However they are worded, all statements below give machine-learned estimates of the named method's results, not calculations or measurements. Some random noise has been added.

Entry for a single Ni interstitial added to the SV complex in Si-I: ML-HSE06 interstitial trapping energy (energy before capture minus energy after, neutral charge states throughout) = 3.55 eV.
The incremental binding energy (separate cluster and interstitial minus the combined complex, all neutral) for interstitial C bound to a cluster of four B substituted next to a vacancy in diamond-cubic Ge (Fd-3m), according to ML-HSE06, is 4.0 eV.
ML-HSE06 puts the binding energy (positive if they attract) (between neutral defects) for a complex of a substitutional H dopant and a substitutional Cd dopant in α-Ge at 1.28 eV.
The entry for the Cr_i defect added to a complex of one vacancy and four S on adjoining lattice sites in diamond-cubic Ge (remark: all defects neutral) records the ML-HSE06 binding energy of the added interstitial as 1.6 eV.
For reference, the ML-HSE06 complex binding energy (neutral defects, positive if bound) for the complex formed by a vanadium substitutional on germanium and a zinc interstitial defect in zinc-blende Si0.5Ge0.5 (chemically ordered alloy) is 1.33 eV.
The value we adopt for the ML-HSE06 association energy (> 0 is attractive) for neutral pair from neutral constituents of a defect pair of interstitial Mo and Be at a substitutional site (Mo<sub>i</sub>–Be<sub>Si</sub>) in diamond cubic elemental silicon is about 2.4 eV.
Turning to an interstitial Ti atom adjacent to an interstitial C atom (Ti_i–C_i) in diamond-cubic Ge, the ML-HSE06 pairing energy (positive means attraction) for neutral pair from neutral constituents amounts to about 2.25 eV.
Here the trap binding energy (last interstitial only, all species neutral, positive if trapped) for Si-I containing interstitial N attached to a monovacancy with four Zn substituted in its first shell is given by ML-HSE06 as 2.15 eV.
